A fitted model's guesses for materials that may not exist (not first-principles results).

[ML-r2SCAN] SrOsP2S8 in No. 12: predicted Eg = 0.43 eV
[ML-r²SCAN+rVV10] Eu2Ca2Na3Ba2P3N2 in No. 2: predicted Eg = 0.06 eV
[ML-r2SCAN] Ir3Sn2Ta3MgHf3 in No. 1: predicted Eg = 0.70 eV
[ML-r²SCAN+rVV10] C6H16Cl4N4Pt in No. 14: predicted Eg = 2.26 eV
[ML-r2SCAN] Pt9Ti2Hf in No. 123: predicted Eg = 0.00 eV
[ML-r2SCAN] Mg4Ag2In5 in P4/mmm: predicted Eg = 0.00 eV
[ML-r2SCAN] FeCdLi4S4 in No. 111: predicted Eg = 0.93 eV
[ML-r2SCAN] BeSi2 in No. 63: predicted Eg = 0.00 eV